Estimates, from a fitted model

Slide 4: Ba2ZnSeO6 at a glance
ML-estimated bandgap: 3.35 eV
Slide 4: MnCl$_{0.04}$Br$_{1.96}$ (P-3m1) at a glance
ML-estimated bandgap: 5.58 eV
Slide 4: Ba$_{3}$In$_{2}$Se$_{6}$ at a glance
ML-estimated bandgap: 1.99 eV
Slide 4: NaMg$_{4}$(BO$_{3}$)$_{3}$ at a glance
ML-estimated bandgap: 6.22 eV
Slide 4: YAl2Te3 at a glance
ML-estimated bandgap: 1.16 eV
Slide 4: Fe$_{0.05}$Cu$_{0.45}$GePb$_{1.75}$S$_{4}$ at a glance
ML-estimated bandgap: 1.69 eV
Slide 4: Cu$_{1.71}$Ag$_{0.09}$Se at a glance
ML-estimated bandgap: 1.33 eV
Slide 4: K$_{0.7}$Cs$_{0.3}$I at a glance
ML-estimated bandgap: 5.67 eV